These calculated values have been blurred a little, so none is exact.

For reference, the approximate HSE06 + spin-orbit coupling energy change on segregation from the bulk for substitutional Ga on Ge site 3 of plane 5, with 1 Ge and 3 Si nearest neighbors, in sample 13 of an amorphous Ti0.50(Si,Ge)0.50 contact to Si0.5Ge0.5 is about -0.46 eV.
Method: approximate HSE06 + spin-orbit coupling; property: energy change on segregation from the bulk; structure: the Ga-doped a-Ti0.33(Si,Ge)0.67/Si0.5Ge0.5 interface (sample 2, dopant on Si site 2 in layer 1, coordination 1 Ti + 2 Ge + 2 Si); value: -0.62 eV.
Based on approximate r2SCAN (VASP, relaxed), the energy change on segregation from the bulk for Ga in a void of the film (site 2, with 2 Ti and 5 Si as neighbours) at a contact of amorphous Ti0.50Si0.50 on Si, sample 25 is estimated at about -0.64 eV.
Within the approximate HSE06 + spin-orbit coupling approximation, the energy change on segregation from the bulk for In for Si in plane 4 (site 4, with 4 Si as neighbours) at a contact of amorphous Ti0.33Si0.67 on Si, sample 2 takes the value -0.7 eV.
In this work, the energy change on segregation from the bulk for substitutional As on Si site 9 (6 Ti and 3 Si neighbors) in the film of the amorphous Ti0.50Si0.50/Si contact (sample 1) at the approximate r2SCAN (Ansatz, unrelaxed, k points: 2) level is -0.48 eV.
Within the approximate HSE06 + spin-orbit coupling approximation, the energy change on segregation from the bulk for sample 3 of the contact of amorphous Pt0.50Si0.50 on silicon with Si replaced by P at plane 4, site 1 (4 Si neighbours) takes the value about -0.9 eV.
Turning to sample 4 of the contact of amorphous Pt0.50Si0.50 on silicon with Si replaced by S at plane 2, site 2 (4 Si neighbours), the approximate HSE06 + spin-orbit coupling energy change on segregation from the bulk amounts to -1.9 eV.
For the energy change on segregation from the bulk of sample 3 of the contact of amorphous Ti0.50Si0.50 on silicon with Si replaced by B at plane 5, site 1 (4 Si neighbours), approximate HSE06 + spin-orbit coupling yields -1.12 eV.
Note on sample 14 of the contact of amorphous Ti0.50Si0.50 on silicon with Si replaced by Sb at plane 5, site 1 (4 Si neighbours): energy change on segregation from the bulk with approximate r2SCAN (VASP, relaxed, k points: 4, spin orbit: False) is about -0.18 eV.
The approximate r2SCAN (Ansatz, on VASP's structure, k points: 3) value of the energy change on segregation from the bulk for substitutional B on Ge site 6 (1 Ti, 1 Ge and 2 Si neighbors) in plane 1 of the amorphous Ti0.50(Si,Ge)0.50/Si0.5Ge0.5 contact (wide sample 6) is about 0.3 eV.
The entry for S for Si in plane 1 (site 1, with 2 Ge and 2 Si as neighbours) at a contact of amorphous Ti0.50(Si,Ge)0.50 on Si0.5Ge0.5, wide sample 1 records the approximate HSE06 + spin-orbit coupling energy change on segregation from the bulk as -2.40 eV.
If approximate HSE06 + spin-orbit coupling is used for the Ge-site B impurity in an a-Ti0.50(Si,Ge)0.50 film contacting Si0.5Ge0.5 (site 1 of sample 13, coordination shell of 5 Ti and 1 Ge), the resulting energy change on segregation from the bulk is about -0.17 eV.
Using approximate r2SCAN (VASP, relaxed), we find that the energy change on segregation from the bulk for substitutional Ga on Ge site 3 of plane 5, with 1 Ge and 3 Si nearest neighbors, in sample 4 of an amorphous Ti0.33(Si,Ge)0.67 contact to Si0.5Ge0.5 is -0.4 eV.
